{"formula": "K3Na3P2", "sg": "Pbca", "case": "vacant P site (Va_P), in the growth that favours it most", "xc": "ML-r²SCAN with HSE06 band edges", "remark": "further charges may be stable", "defect formation energy ΔHD,q (q = 0, EF = EV) [eV]": 1.06}